ML PtSe₂ in contact with Td-MoTe₂ was studied in ML-r²SCAN+rVV10, where its unrelaxed work of separation equals 0.28 J/m². Ge on the Bi site (GeBi) in Bi₂GeSe₄ (Cm, No. 8) (optimal growth conditions for forming the defect) was studied in ML-r²SCAN+rVV10 with HSE06 band edges (remark: further charges may be stable), where its formation energy with Fermi level in mid gap equals 0.20 eV. Within ML-r2SCAN meta-GGA, ZnSrTe₂ (P4̄m2, No. 115) is found to have an electronic permittivity of 6.78. Within ML-r2SCAN meta-GGA, Mg₉Lu₄Dy₈Ge₃ (Pm3̄m, No. 221) (remark: 4f levels left out) is found to have an estimated band gap of 0.00 eV. Within ML-r²SCAN on a learned potential's paths, Al vacancy diffusion in Al₃MnTa₂ (P6₃/mmc, No. 194) (path: the easiest) is found to have a migration barrier of 0.83 eV. Within ML-HSE06 hybrid DFT, the (110) surface of CaReO4Cl·2H2O (Cmcm) (from the bulk band edges) is found to have an ionization potential of 8.19 eV. Within ML-HSE06 with spin–orbit coupling, In0.875Ga0.125As/Al0.75Ga0.25As0.0625Sb0.9375 on GaSb(001) (remark: this method failed a lab check) is found to have a hole barrier from the first layer into the second of -0.21 eV. Bi₄Y₅Te (I4/m, No. 87) was studied in ML-r2SCAN meta-GGA, where its resistivity at 300 K equals 24.6 μΩ cm.